- Cd0.1875Mg0.8125S0.6875Te0.3125/In0.5Al0.5As0.5Sb0.5 on InP(001): ML-HSE06 + SOC (remark: this method failed a lab check) hole barrier from the first layer into the second -1.37 eV
- Si0.59375Ge0.28125Sn0.125/Si0.25Ge0.75 on Si0.0625Ge0.9375(110): ML-HSE06 + SOC (remark: this method failed a lab check) hole barrier from the first layer into the second -0.10 eV
- AlAs1−xSbx (x = 0.8125)/Hg0.3125Zn0.6875Se0.125Te0.875 interface on a (001) InAs substrate: ML-HSE06 + SOC (remark: this method failed a lab check) hole barrier from the first layer into the second 0.05 eV
- AlAs1−xSbx (x = 0.125)/indium phosphide interface on a (001) InP substrate: ML-HSE06 + SOC (remark: this method failed a lab check) hole barrier from the first layer into the second 0.23 eV
- Ge0.875Sn0.125/Al on Si0.5Ge0.5(001): ML-HSE06 + SOC (remark: this method failed a lab check) hole barrier from the first layer into the second 1.32 eV
- AlAs1−xSbx (x = 0.375)/Al0.3125Ga0.6875As0.125P0.875 interface on a (110) InP substrate: ML-HSE06 + SOC (remark: this method failed a lab check) hole barrier from the first layer into the second 0.15 eV
- AlAs1−xPx (x = 0.8125)/InxAl1−xP (x = 0.875) interface on a (001) GaP substrate: ML-HSE06 + SOC (remark: this method failed a lab check) hole barrier from the first layer into the second -0.64 eV
- InP/Al0.4375Ga0.5625As0.4375Sb0.5625 on GaAs0.8125Sb0.1875(001): ML-HSE06 + SOC (remark: this method failed a lab check) hole barrier from the first layer into the second -0.79 eV
- InxGa1−xP (x = 0.3125)/gallium phosphide interface on a (001) Al0.125Ga0.875P substrate: ML-HSE06 + SOC (remark: this method failed a lab check) hole barrier from the first layer into the second 0.16 eV
- InAs0.6875P0.3125/In0.9375Ga0.0625As on InAs(001): ML-HSE06 + SOC (remark: this method failed a lab check) hole barrier from the first layer into the second -0.09 eV
- In0.9375Ga0.0625As0.9375Sb0.0625/InxAl1−xSb (x = 0.5625) interface on a (001) AlAs substrate: ML-HSE06 + SOC (remark: this method failed a lab check) hole barrier from the first layer into the second -0.68 eV
- Hg0.4375Zn0.4375Cd0.125Te/Hg0.375Cd0.625S0.3125Te0.6875 on CdTe(001): ML-HSE06 + SOC (remark: this method failed a lab check) hole barrier from the first layer into the second 0.18 eV
- germanium/InxAl1−xP (x = 0.5625) interface on a (001) Si0.34375Ge0.65625 substrate: ML-HSE06 + SOC (remark: this method failed a lab check) hole barrier from the first layer into the second 1.24 eV
- InxGa1−xP (x = 0.6875)/GaAs1−xSbx (x = 0.5) interface on a (110) InP substrate: ML-HSE06 + SOC (remark: this method failed a lab check) hole barrier from the first layer into the second -0.73 eV
- InAs0.1875P0.6875Sb0.125/Al0.375Ga0.625As0.375Sb0.625 interface on a (001) InAs substrate: ML-HSE06 + SOC (remark: this method failed a lab check) hole barrier from the first layer into the second -0.37 eV
- MgS0.1875Te0.8125/Hg0.375Cd0.625Te on Zn0.1875Cd0.8125Te(001): ML-HSE06 + SOC (remark: this method failed a lab check) hole barrier from the first layer into the second -0.86 eV